1. monoclinic NaAg8Ge22ZrTe32 in Cm, no. 8: ML-r2SCAN+rVV10 electronic density of states at the Fermi level N(EF) 0.149 per eV per atom
2. W4O11 in R-3m: ML-r2SCAN+rVV10 electronic density of states at the Fermi level N(EF) 0.133 per eV per atom